{"compound": "Be4B/Si(100), with Cl segregation", "method": "ML-r2SCAN meta-GGA", "specific interfacial energy [J/m2]": 1.20}
{"compound": "LaPd3/Ge(111)", "method": "ML-r2SCAN meta-GGA", "specific interfacial energy [J/m2]": -0.08}
{"compound": "ReSi on BAs(110)", "method": "ML-r2SCAN meta-GGA", "specific interfacial energy [J/m2]": 1.68}
{"compound": "Hf/BP(001)", "method": "ML-r2SCAN meta-GGA", "specific interfacial energy [J/m2]": -0.08}
{"compound": "PdSn4/Si(111)", "method": "ML-r2SCAN meta-GGA", "specific interfacial energy [J/m2]": 0.57}
{"compound": "Ta3Sb on N-terminated diamond(001)", "method": "ML-r2SCAN meta-GGA", "specific interfacial energy [J/m2]": 2.61}
{"compound": "ZrMo2/In2AsP(001)", "method": "ML-r2SCAN meta-GGA", "specific interfacial energy [J/m2]": -0.27}
{"compound": "Rh2Sn/GaSb(100)", "method": "ML-r2SCAN meta-GGA", "specific interfacial energy [J/m2]": 0.31}
{"compound": "Y on AlGaAs2(110)", "method": "ML-r2SCAN meta-GGA", "specific interfacial energy [J/m2]": -2.97}
{"compound": "AuAl2/Si(111)", "method": "ML-r2SCAN meta-GGA", "specific interfacial energy [J/m2]": 0.89}
{"compound": "PdPb2 on ZnTe(110)", "method": "ML-r2SCAN meta-GGA", "specific interfacial energy [J/m2]": 0.47}
{"compound": "PdSn on c-BN(001)", "method": "ML-r2SCAN meta-GGA", "specific interfacial energy [J/m2]": 5.04}
{"compound": "VP4/c-BN(110)", "method": "ML-r2SCAN meta-GGA", "specific interfacial energy [J/m2]": 3.67}
{"compound": "TiPdGe/GaN(10-10)", "method": "ML-r2SCAN meta-GGA", "specific interfacial energy [J/m2]": 0.78}
{"compound": "Y3Si5/InAlAs2(001)", "method": "ML-r2SCAN meta-GGA", "specific interfacial energy [J/m2]": 0.00}
{"compound": "PtGe on AlGaSb2(001)", "method": "ML-r2SCAN meta-GGA", "specific interfacial energy [J/m2]": 0.17}
{"compound": "PdSn3/c-BN(110)", "method": "ML-r2SCAN meta-GGA", "specific interfacial energy [J/m2]": 3.48}
{"compound": "MgCu2/Ga2AsP(001)", "method": "ML-r2SCAN meta-GGA", "specific interfacial energy [J/m2]": 0.54}
{"compound": "Lu on GaN(0001)", "method": "ML-r2SCAN meta-GGA", "specific interfacial energy [J/m2]": -4.30}
{"compound": "IrSn2/diamond(100)", "method": "ML-r2SCAN meta-GGA", "specific interfacial energy [J/m2]": 4.53}
{"compound": "GdSi/AlN(000-1)", "method": "ML-r2SCAN meta-GGA", "specific interfacial energy [J/m2]": 1.76}
{"compound": "ZrMo2 on α-Ga2O3(0001)", "method": "ML-r2SCAN meta-GGA", "specific interfacial energy [J/m2]": -3.34}
{"compound": "Ni2Ga3/CdSe(0001)", "method": "ML-r2SCAN meta-GGA", "specific interfacial energy [J/m2]": 0.93}
{"compound": "Yb3Ge5/α-Ga2O3(0001)", "method": "ML-r2SCAN meta-GGA", "specific interfacial energy [J/m2]": -2.74}
{"compound": "Re/InGaP2(110)", "method": "ML-r2SCAN meta-GGA", "specific interfacial energy [J/m2]": 1.17}
{"compound": "PdSb/AlGaSb2(110)", "method": "ML-r2SCAN meta-GGA", "specific interfacial energy [J/m2]": 0.44}
{"compound": "NiSi on GaN(000-1)", "method": "ML-r2SCAN meta-GGA", "specific interfacial energy [J/m2]": 1.35}
{"compound": "TiPt3 on Cd2SeTe(110)", "method": "ML-r2SCAN meta-GGA", "specific interfacial energy [J/m2]": 1.02}
{"compound": "TaGe2/AlN(0001)", "method": "ML-r2SCAN meta-GGA", "specific interfacial energy [J/m2]": 2.41}
{"compound": "Sc3RuC4/GaN(10-10)", "method": "ML-r2SCAN meta-GGA", "specific interfacial energy [J/m2]": 0.67}
{"compound": "LaPb3/Ga2AsSb(001)", "method": "ML-r2SCAN meta-GGA", "specific interfacial energy [J/m2]": -0.05}
{"compound": "VNi3/AlGaSb2(110)", "method": "ML-r2SCAN meta-GGA", "specific interfacial energy [J/m2]": 0.64}